Estimated by a model fitted to DFT

{"compound": "crystalline InGaZnO4, with Ga and Zn ordered in rows", "system": "first-neighbour pair formed by an interstitial K atom and the F_O substitutional defect", "method": "surrogate HSE06", "complex binding energy with E_F at the valence band's top [eV]": -0.26}
{"compound": "litharge-type SnO", "system": "nearest-neighbor pair of P replacing a Sn atom and Mo in place of one Sn atom", "method": "ML-HSE06", "complex binding energy, Mo_Sn(+2) + P_Sn(+1) → Mo_Sn–P_Sn(+3) [eV]": -0.16}